# Predictions of a model fitted to DFT for possibly hypothetical materials

rhombohedral Ba3As2O8(01-12) on a trigonal TiS2(0001) substrate
functional: ML-r2SCAN+rVV10
remark: this method failed a lab check
work of separation per unit area: 0.33 J/m^2

CoPrSb2 (space group P4/nmm, #129), (100) facet
functional: ML-r2SCAN
γ_surf: 0.91 J/m^2